## (100)-oriented Sn4Ge2B3As3 surface (I-42d, tetragonal)
ML-r2SCAN meta-GGA results
surface energy γ: 0.98 J m⁻²